Machine-learning estimates, not calculations

| Formula | Theory | Remark | Result |
|---|---|---|---|
| titanium disilicide (001) [Fddd] deposited on monoclinic molybdenum dioxide (010) | ML-estimated r²SCAN+rVV10 | - | ideal work of separation (W_sep) 2.39 J/m^2 |
| Co₂AlSi₂ (0001) deposited on Ni₃Sn₄ (20-1) | ML-estimated r²SCAN+rVV10 | - | ideal work of separation (W_sep) 2.71 J/m^2 |
| SrZnF₄ (001) deposited on bismuth indate (100) | ML-estimated r²SCAN+rVV10 | - | ideal work of separation (W_sep) 1.13 J/m^2 |
| P63/mmc Hf(0001) on Fm-3m HgF2(100) | ML-estimated r²SCAN+rVV10 | this method failed a lab check: work of separation | ideal work of separation (W_sep) 5.91 J/m^2 |
| F-43m ZnS(100) on P4/nmm BiOF(001) | ML-estimated r²SCAN+rVV10 | - | ideal work of separation (W_sep) 0.64 J/m^2 |
| nickel monoboride (111) deposited on cesium fluoride (100) | ML-estimated r²SCAN+rVV10 | this method failed a lab check: work of separation | ideal work of separation (W_sep) 0.35 J/m^2 |
| Pmmn Ag3Sn(021) on Fm-3m Ni(100) | ML-estimated r²SCAN+rVV10 | - | ideal work of separation (W_sep) 3.12 J/m^2 |
| Ba₂BiSbO₆ (01-12) deposited on strontium sulfide (100) | ML-estimated r²SCAN+rVV10 | - | ideal work of separation (W_sep) 0.74 J/m^2 |
| Nb₃B₄ (001) deposited on dinickel boride (101) | ML-estimated r²SCAN+rVV10 | - | ideal work of separation (W_sep) 5.09 J/m^2 |
| Pt(001) on Mo-ended SrMoO3(001) (cubic perovskite structure) | ML-estimated r²SCAN+rVV10 | this method has passed no lab check, and failed one on pairs that react | separation work 2.56 J/m^2 |
| Be(0001) on CaTiO3(100) (orthorhombic perovskite structure) | ML-estimated r²SCAN+rVV10 | this method failed a lab check: a work of adhesion's change between two substrates | separation work 1.06 J/m^2 |
| iron rhodium (110) deposited on pentatantalum trisilicide (110) | ML-estimated r²SCAN+rVV10 | - | ideal work of separation (W_sep) 4.15 J/m^2 |
| tantalum monoboride (001) deposited on hexagonal cobalt (10-10) | ML-estimated r²SCAN+rVV10 | - | ideal work of separation (W_sep) 4.18 J/m^2 |
| potassium lutetium sulfide (10-14) deposited on rubidium oxide (110) | ML-estimated r²SCAN+rVV10 | - | ideal work of separation (W_sep) 0.76 J/m^2 |
| P4/mbm Nb3Si2(100) on Fm-3m TiC(100) | ML-estimated r²SCAN+rVV10 | - | ideal work of separation (W_sep) 3.17 J/m^2 |
| gallium (010) bonded to tin dioxide (110) (rutile structure) | ML-estimated r²SCAN+rVV10 | this method failed a lab check: a work of adhesion's change between two substrates | separation work 1.72 J/m^2 |
| Ba₃SnO (111) deposited on molybdenum (110) | ML-estimated r²SCAN+rVV10 | - | ideal work of separation (W_sep) 2.15 J/m^2 |
| lead (110) deposited on cubic strontium zirconate (110) | ML-estimated r²SCAN+rVV10 | this method failed a lab check: work of separation | ideal work of separation (W_sep) 0.51 J/m^2 |
| V₃Ge (100) deposited on ZrCoBi (110) | ML-estimated r²SCAN+rVV10 | this method failed a lab check: work of separation | ideal work of separation (W_sep) 2.68 J/m^2 |
| dicobalt silicide (100) deposited on lutetium pyrosilicate (110) | ML-estimated r²SCAN+rVV10 | this method failed a lab check: work of separation | ideal work of separation (W_sep) 1.69 J/m^2 |
| palladium silicide (10-10) deposited on Nb₅Se₄ (110) | ML-estimated r²SCAN+rVV10 | - | ideal work of separation (W_sep) 1.66 J/m^2 |
| PtSn (10-10) deposited on VIr₃ (100) | ML-estimated r²SCAN+rVV10 | - | ideal work of separation (W_sep) 3.22 J/m^2 |
| lanthanum (001) bonded to molybdenum disilicide (110) (molybdenum disilicide structure) | ML-estimated r²SCAN+rVV10 | this method has passed no lab check, and failed one on pairs that react | separation work 2.58 J/m^2 |
| aluminum (111) bonded to Sr-ended strontium hafnate (101) (orthorhombic perovskite structure) | ML-estimated r²SCAN+rVV10 | this method failed a lab check: a work of adhesion's change between two substrates | separation work 1.19 J/m^2 |
| magnesium aluminate (111) deposited on ruthenium diphosphide (010) | ML-estimated r²SCAN+rVV10 | - | ideal work of separation (W_sep) 1.54 J/m^2 |
| copper (100) deposited on barium fluoride (110) | ML-estimated r²SCAN+rVV10 | this method failed a lab check: work of separation | ideal work of separation (W_sep) 0.43 J/m^2 |
| pentatungsten trisilicide (100) deposited on yttrium antimonide (100) | ML-estimated r²SCAN+rVV10 | - | ideal work of separation (W_sep) 1.69 J/m^2 |
| YbHg (110) deposited on copper gallium sulfide (110) | ML-estimated r²SCAN+rVV10 | this method failed a lab check: work of separation | ideal work of separation (W_sep) 1.83 J/m^2 |
| I4/mcm Ta2Si(101) on Fm-3m Ag(111) | ML-estimated r²SCAN+rVV10 | - | ideal work of separation (W_sep) 2.56 J/m^2 |
| gallium(III) sulfide (010) deposited on calcium magnesium nitride (0001) | ML-estimated r²SCAN+rVV10 | - | ideal work of separation (W_sep) 0.85 J/m^2 |
| Pm-3m Ba3SnO(100) on I41/a ZrGeO4(001) | ML-estimated r²SCAN+rVV10 | this method failed a lab check: work of separation | ideal work of separation (W_sep) 1.59 J/m^2 |
| ruthenium diboride (001) deposited on titanium(III) oxide (11-20) | ML-estimated r²SCAN+rVV10 | - | ideal work of separation (W_sep) 2.97 J/m^2 |